Values estimated by a neural network for possibly hypothetical materials (not calculations)

According to ML-r²SCAN+rVV10, Ba2CeYSe4 [P2/m] has a Fermi-surface rms average of vF of 4.62 ×10⁵ m/s.